Machine-learning estimates, not calculations

estimated r²SCAN+rVV10 run on Fm-3m ThN(100) on P-31m Ta2N(10-10) finished: ideal work of separation = 4.3 J m-2
estimated r²SCAN+rVV10 run on film of Pm-3m HfRu(110) on P-3m1 TiTe2(0001) finished: ideal work of separation = 1.9 J m-2
estimated r²SCAN+rVV10 run on film of P-6m2 ZrTe(10-10) on F-43m TiPtGe(100) (remark: this method failed a lab check: work of separation) finished: ideal work of separation = 1.2 J m-2
estimated r²SCAN+rVV10 run on film of Pm-3m TmTl(111) on R-3m MgAl2Se4(0001) (remark: this method failed a lab check: work of separation) finished: ideal work of separation = 0.9 J m-2
estimated r²SCAN+rVV10 run on film of Fddd Sc2Te3(001) on Pm-3m SrZrO3(110) finished: ideal work of separation = 1.4 J m-2
estimated r²SCAN+rVV10 run on Fm-3m Rh(111) on P-62m Pd2Si(0001) finished: ideal work of separation = 3.9 J m-2
estimated r²SCAN+rVV10 run on film of I4/mmm Sr4As2O(001) on R-3m NaYS2(10-14) finished: ideal work of separation = 0.7 J m-2
estimated r²SCAN+rVV10 run on film of Pm-3m YbHg(111) on P6/mmm AlB2(0001) finished: ideal work of separation = 2.5 J m-2
estimated r²SCAN+rVV10 run on film of P63/mmc MnAs(10-10) on I4/mmm KAgO(101) (remark: this method failed a lab check: work of separation) finished: ideal work of separation = 0.5 J m-2
estimated r²SCAN+rVV10 run on Pm-3m HoHg(100) on Pm-3m YZn(100) finished: ideal work of separation = 3 J m-2
estimated r²SCAN+rVV10 run on film of P63/mmc Ti2AlC(0001) on C2/c Ta6S(10-1) finished: ideal work of separation = 4 J m-2
estimated r²SCAN+rVV10 run on Pm-3m ZrRh3(111) on P63/mmc Mg(0001) finished: ideal work of separation = 3 J m-2